Estimates for ideal, clean interfaces

When a PrHg(110)/CaGeN2(110) stack is calculated with ML-r2SCAN+rVV10 (remark: this method failed a lab check: work of separation), the work of separation (WoS) is 1.9 J m-2.